Estimates, from a fitted model

# ML-estimated fusion temperature [K]; ML-estimated thermal conductivity [W/(cm K)]
Cs3GdBr6 is 1000, 0.0059
V4Co2O13 (P21/c) is 1200, 0.034
K2TcBr6 is 860, 0.0070
NO4Y is 1200, 0.044
LuMn2 is 1600, 0.056
MnPb is 1000, 0.080
PrAs5 is 1200, 0.018
FePbCl4 is 780, 0.0076
CuS1.794O0.156 is 930, 0.09
LiGaBr4 is 540, 0.010
Zr3F (Pm-3n) is 1800, 0.09
N7Zr3 (Im-3m) is 2300, 0.18